Learned estimates of DFT results for materials that may not exist (not first-principles results).

AgBaSe$_3$Y [Cmcm], point defect H$_{\mathrm{i}}$, in the growth environment that most promotes this defect by ML-r2SCAN+rVV10 with HSE06 band edges (remark: further charges may be stable) => formation energy in the +1 charge state with the Fermi level at the valence band maximum 1.0 eV